A fitted model's guesses for known or invented materials (not first-principles results):

We ran ML-r2SCAN+rVV10 on the Pt$_{3}$Sn(111)/ML Sb$_{2}$Te$_{3}$ contact and found that its unrelaxed work of separation W$_{sep}$ is 1.3 J/m².
When Rb1 Te4 (Pbcm, No. 57) is calculated with ML-r2SCAN, the electron band mass is 0.6 mₑ.
When Ce9Te2S4O9 (Pmm2) is calculated with ML-r2SCAN, the unscreened plasma frequency is 0.5 eV.
We ran ML-r2SCAN+rVV10 on bilayer LiNb$_{2}$S$_{4}$ (remark: this method failed a lab check) and found that its work of adhesion (W$_{ad}$) is 0.39 J/m².
When Al8 Gd24 O47 (Pm, No. 6) is calculated with ML-r2SCAN, the bulk elastic modulus is 143 GPa.
We ran an ML model of a dielectric-dependent hybrid with spin–orbit coupling on the junction between β-(Al$_{0.375}$Ga$_{0.625}$)$_{2}$O$_{3}$ and β-Al$_{0.5}$In$_{0.5}$GaO$_{3}$ on a (−201) β-Al$_{0.75}$Ga$_{1.25}$O$_{3}$ substrate (remark: this method failed a lab check) and found that its valence band step from the second layer to the first layer is -0.6 eV.
We ran ML-r2SCAN+rVV10 on RbAl2Te2AsPdS4 (Pmm2) and found that its E$_{form}$ is -0.9 eV/atom.
When Al vacancy in GaAlAs2 (I-42d) (in the growth that favours it most) is calculated with ML-r2SCAN with HSE06 band edges (remark: further charges may be stable), the energy of defect formation with the Fermi level at the gap centre is 2.5 eV.
When Al8 B4 C3 (R-3c, No. 167) is calculated with ML-LDA, the modulus of elasticity in shear is 121 GPa.
We ran ML-r2SCAN+rVV10 on bilayer MnGaSe$_{3}$ (remark: this method failed a lab check) and found that its work of adhesion (W$_{ad}$) is 0.30 J/m².
We ran ML-r2SCAN on neutral V$_{Sc}$ in Ru2 Sc1 Ta1 (Pmma, No. 51) (Sc-rich conditions) and found that its ΔE$_{f}$ is 3.7 eV.
When F-43m SiGe(110) on Ima2 Ca2Al2O5(010) is calculated with ML-r2SCAN+rVV10 (remark: this method failed a lab check), the ideal work of separation (W$_{sep}$) is 1.9 J/m².
We ran ML-r2SCAN on amorphous Ge56Mg44 oxynitride with 36% N (remark: a learned potential made the glass) and found that its predicted E$_{gap}$ (incl. tail states) is 2.7 eV.
We ran ML-r2SCAN on an Au$_{3}$Hf gate electrode on amorphous HfO$_{2}$, with 7 interfacial O atoms per nm² (remark: a learned potential made the glass; this method failed a lab check) and found that its EWF is 4.8 eV.
When amorphous Se81La19 oxide is calculated with ML-r2SCAN (remark: a learned potential made the glass), the predicted E$_{gap}$ (incl. tail states) is 3.2 eV.
We ran an ML model of a learned potential on amorphous As32Ge9Sb3Se56 and found that its density is 4.2 g/cm^3.
We ran ML-r2SCAN+rVV10 on monolayer SnO on Mg(10-10) and found that its unrelaxed work of separation W$_{sep}$ is 0.4 J/m².
When the cubic GaP(110)/orthorhombic RuP$_{2}$(010) interface is calculated with ML-r2SCAN+rVV10 (remark: this method failed a lab check), the ideal work of separation (W$_{sep}$) is 1.4 J/m².
We ran ML-HSE06 with spin–orbit coupling on the junction between In$_{0.0625}$Al$_{0.125}$Ga$_{0.8125}$N and AlN on a (0001) GaN substrate (remark: this method failed a lab check) and found that its conduction band step from the first layer to the second layer is 1.4 eV.
We ran ML-r2SCAN on Lu2 O7 Pb4 (Iba2, No. 45) and found that its modulus of elasticity in shear is 18 GPa.
When neutral V$_{O}$ in AgFeO$_{2}$ (silver iron oxide) (R-3m, No. 166) (O-rich conditions) is calculated with ML-HSE06, the ΔE$_{f}$ is 3.4 eV.
We ran ML-r2SCAN+U on Nb1 Ni2 O6 Sc1 (P2$_{1}$/c, No. 14) (remark: without LO-TO splitting) and found that its highest-frequency Γ mode without LO–TO splitting is 773 cm^-1.
When As2 P2 Pd6 Sb4 Sr1 (Pnma, No. 62) is calculated with ML-r2SCAN, the unscreened plasma frequency is 2.9 eV.
When Fm-3m Au(111) on P-3m1 Cs2PtC2(10-10) is calculated with ML-r2SCAN+rVV10 with HSE06 band edges (remark: this method failed a lab check), the Schottky barrier to the conduction band is 1.6 eV.